Crystal & Space group & System & Functional & Remark & Result \\
\hline
SrZr$_2$O$_5$ & C2/m & - & ML-DFT (r2SCAN) & - & shear modulus 54 GPa \\
Sc$_5$MgRu$_4$ & P4/mmm & - & ML-DFT (r2SCAN) & - & plasma frequency 4.94 eV \\
Na2BiSbSe4 & Cm & - & ML-hybrid DFT (HSE06) & - & energy of formation -0.73 eV per atom \\
CaCo$_2$In$_5$ & Immm & - & ML-DFT (r2SCAN) & - & bulk modulus 60 GPa \\
monoclinic CaGa$_2$O$_4$ & - & calcium self-interstitial & ML-r²SCAN with HSE06 band edges & further charges may be stable & transition level above valence band (+1/0) 4.86 eV \\
monolayer SnSe2 on Ru(10-11) & - & - & ML-r²SCAN+rVV10 with HSE06 band edges & this method failed a lab check & electron barrier 0.37 eV \\
KN$_2$SO$_2$F$_5$(100) slab & P2$_1$/m & - & ML-r²SCAN+rVV10 & - & ionization potential 7.64 eV \\
GdB6 on 6H-SiC(000-1) & - & - & ML-r²SCAN with HSE06 band edges & this method failed a lab check; 4f levels left out & electron barrier 2.57 eV \\
Hg$_2$CdTe$_2$S & I-4m2 & - & ML-r²SCAN+rVV10 & - & energy of formation -0.29 eV per atom \\
ordered SnTe$_{0.8}$Se$_{0.2}$ & R-3m & - & ML-DFT (r2SCAN) & - & energy of formation -0.30 eV per atom \\
Zr$_2$TaAl$_3$ & R-3m & - & ML-DFT (r2SCAN) & - & energy of formation -0.48 eV per atom \\
Zn0.375Cd0.625Se/InAs0.125P0.875 on InP(001) & - & - & ML-HSE06 with spin–orbit coupling & this method failed a lab check & hole barrier from the first layer into the second -0.41 eV \\
Y$_3$In$_3$ZrSe$_8$ & C2/m & - & ML-r²SCAN+rVV10 & without LO-TO splitting & top optical phonon 219 cm⁻¹ \\
Fm-3m Ag(110) on P-42m AgIn5Se8(001) & - & - & ML-r²SCAN+rVV10 with HSE06 band edges & this method failed a lab check & electron barrier -0.12 eV \\
Li$_5$MnN$_4$ & Pna2$_1$ & - & ML-DFT (r2SCAN) & - & energy of formation -0.55 eV per atom \\
La$_2$In$_2$Bi$_2$O & I4/mmm & - & ML-DFT (r2SCAN) & - & bulk modulus 50.0 GPa \\